Estimated by a model fitted to DFT

formula; method; remark; work of separation [J/m²]
film of Sb(0001) on BaNiO3(10-10); ML-r2SCAN+rVV10; this method failed a lab check: work of separation; 0.31
film of Tc(0001) on RhF3(01-12); ML-r2SCAN+rVV10; this method failed a lab check: work of separation; 2.33
CoAl(110) on top of Al2SiO5(001) (andalusite type); ML-r2SCAN+rVV10; this method failed a lab check: a work of adhesion's change between two substrates; 1.1
Au(001) on top of ZrO2(110) (polar orthorhombic hafnia structure); ML-r2SCAN+rVV10; this method failed a lab check: a work of adhesion's change between two substrates; 1.04
film of CuGaS2(101) on BaAgP(10-10); ML-r2SCAN+rVV10; -; 0.67
P42/mnm Ti2N(111) on I-4 BAsO4(100); ML-r2SCAN+rVV10; this method failed a lab check: work of separation; 4.43
film of YH2(111) on WSe2(0001); ML-r2SCAN+rVV10; this method failed a lab check: work of separation; 0.62
Fm-3m ThGe(100) on I-42m Cu2CdSiTe4(001); ML-r2SCAN+rVV10; this method failed a lab check: work of separation; 1.22